Estimates, from a fitted model

ML-estimated bulk modulus [gigapascals]:
Sc2Si4N6C, 179
EuB2Sb2O9, 116
K1.61Mg0.39Mn2O7, 28.5
RbAs3F10, 13.7
Ta0.54Nb1.46AuC, 220
Mo2TeS6, 31.7
Ba(FeP3)4, 142
CdNiH2SeO6, 62
BaSbSe4, 23.8
Zn0.8Mn0.2S, 71
BaNbTe2N, 42.9
CeAl12, 81
Ni0.76Mo0.24, 222
Ti(WSe4)2, 25.2
TbRu4Ge12, 135
Ta0.98W0.02, 200
ScHSO5, 50.1
Dy2Ho2In, 51
RbTl6Co2Cl11, 18.6
Au0.5Pd0.5Te2, 52
orthorhombic Ba2SiH2O5 (Imm2), 60
CaS0.98Se0.02O4, 55
Ba2CoTe4Cl2O10, 36.8
monoclinic NaSrGaN2 (C2/m), 86